* intermetallic Ti2CoGa (space group P4/mmm): ML-r2SCAN meta-GGA unscreened plasma energy of free electrons 2.72 eV